Surrogate-model predictions for materials that may not exist (not simulated directly).

| Crystal | Symmetry | Case | Functional | Remark | Result |
|---|---|---|---|---|---|
| YMoAl$_2$O$_6$ | R-3, No. 148 | - | ML-r2SCAN meta-GGA | - | K$_0$ 188 GPa |
| Mn | P4132 | dilute Ru solute | ML-r2SCAN meta-GGA | - | ΔH$_{sol}$ (elemental solute reference) -0.6 eV |
| InAc$_3$O$_6$ | R3, No. 146 | - | ML-r2SCAN meta-GGA | - | predicted bandgap 3.1 eV |
| Tl$_2$RbBSe$_3$ | P2$_1$/m, No. 11 | - | ML-HSE06 hybrid DFT | - | predicted bandgap 1.8 eV |
| Na$_2$KSbBr$_6$ | R3, No. 146 | - | ML-r2SCAN+rVV10 | - | effective mass of holes 10 m0 |
| Sn$_6$AgPt$_3$ | I4/mmm, No. 139 | (105) surface plane | ML-r2SCAN meta-GGA | - | E$_{surf}$ 0.6 J m⁻² |
| LiMgPtGe | Pm | - | ML-r2SCAN meta-GGA | - | K$_0$ 92 GPa |
| RuIn$_4$Mn$_4$ | P4/nbm, No. 125 | Mn and In on each other's sites, charge: 0 | ML-r2SCAN meta-GGA | - | swap energy ΔE$_{swap}$ for two nearby atoms 0.6 eV |
| P3$_1$21 barium zincate (0001) on top of I4/mmm barium orthostannate (001) | - | - | ML-r2SCAN+rVV10 | this method failed a lab check | work of separation (WoS) 1.3 J m⁻² |
| SnBe$_5$Ag$_6$Sb$_4$ | I-4, No. 82 | - | ML-r2SCAN meta-GGA | - | K$_0$ 78 GPa |
| HgMgSrAs$_2$ | P-4m2, No. 115 | (001) surface plane | ML-RPBE | - | RPBE adsorption energy of Cl -0.7 eV |
| Hf$_2$YGd$_6$La$_2$NaN$_{12}$ | P2$_1$/c, No. 14 | - | ML-r2SCAN meta-GGA | - | shear modulus G 102 GPa |
| InCsO$_2$ | P6$_3$/mmc, No. 194 | - | ML-r2SCANh | - | ε$_∞$ 3.9 |
| TiNi$_2$Ga/gallium nitride (000-1) contact | - | - | ML-r2SCAN meta-GGA | - | interfacial energy σ 0.9 J m⁻² |
| Ca$_2$Ba$_4$TeP$_3$ | P6$_3$/mmc, No. 194 | - | ML-DFT (PBEsol) | - | resistivity ρ at 300 K 113 uOhm cm |
| amorphous Fe65B11Ga24 | - | - | ML-r2SCAN meta-GGA | a learned potential made the glass | formation energy per atom 0.0 eV/atom |
| Ni$_3$Sn$_4$/InGaAs$_2$ (001) contact | - | - | ML-r2SCAN with HSE06 band edges | this method failed a lab check | φ$_{Bn}$ 0.0 eV |
| TaNb5Pd2W6Au2 | Amm2 | - | ML-r2SCAN meta-GGA | - | resistivity ρ at 300 K 43 uOhm cm |
| Mn$_3$CP | Cmcm, No. 63 | (130) surface plane | ML-r2SCAN meta-GGA | - | work function Φ 4.4 eV |
| a-ErScO$_3$ deposited on silicon | - | - | ML-r2SCAN with hybrid band edges | a learned potential made the glass; this method failed a lab check; 4f levels left out | electron barrier height 1.7 eV |
| Pt$_4$Zr$_5$Zn$_2$As$_4$ | R-3m, No. 166 | (10-17) surface plane | ML-DFT (PBEsol) | - | work function Φ 4.1 eV |
| BiBa$_2$LiTe | P6$_3$/mmc, No. 194 | - | ML-r2SCAN+rVV10 | - | effective mass of holes 0.5 m0 |
| La$_4$Sr$_3$Te$_2$S$_{12}$O$_{51}$ | P-1, No. 2 | - | ML-r2SCAN meta-GGA | without LO-TO splitting | highest Γ-point phonon frequency 1314 cm^-1 |
| Ni2Ge on 6H-SiC(0001) | - | - | ML-r2SCAN with HSE06 band edges | this method failed a lab check | φ$_{Bn}$ 1.1 eV |